Task: estimate the ML-r2SCAN+rVV10 result for Ga$_2$CuAsS$_2$ in No. 119.
Answer: formation energy from the elements -0.57 eV/atom

Task: estimate the ML-DFT (r2SCAN) result for Sc$_2$PaCsP$_2$Te$_2$ in No. 166.
Answer: G 34.3 GPa

Task: estimate the ML-r2SCAN+rVV10 result for a BaFCl(100) slab in No. 62 (from the bulk band edges).
Answer: VBM depth below vacuum 7.73 eV

Task: estimate the ML-DFT (r2SCAN) result for Al3Ti2SbSiO13 in Pc.
Answer: effective mass of holes 3.4 m_0